Properties predicted by machine learning for known or invented materials (not calculations).

formula & space group & theory & density [g/cm³] \\
\hline
C$_{10}$H$_{16}$Br$_4$N$_6$Pd & P$\bar{1}$ & ML-r2SCAN+rVV10 & 2.48 \\